Estimated by a model fitted to DFT

Formula  Space group  Case  Theory  Remark  Result
m-HfO2  -  pair made of substitutional Al on the Hf site and substitutional P on the Hf site  surrogate HSE  -  binding energy Eb (Fermi level at the conduction band minimum, positive means attraction) -0.09 eV
theta-Al2O3  C2/m  Al on O's site next to interstitial Na  ML-predicted HSE  -  binding energy Eb ((Al_O-Na_i)^{6+} formed from Al_O^{5+} + Na_i^{1+}, positive means attraction) -1.66 eV
Si  Fd-3m  Ru migration by the interstitial mechanism, diamond-cubic, charge +2  estimated HSE  -  migration barrier 1.29 eV
zinc-blende SiC  -  pair made of substitutional Fe on the C site and substitutional S on the C site  ML-predicted HSE  shallow levels aren't counted  (3+/2+) CTL below the CBM 1.79 eV
GaN  P63mc  Cu migration by the vacancy mechanism, wurtzite, on Ga's site, paired with a vacancy of Ga, charge -4  ML-HSE  -  migration barrier 2.1 eV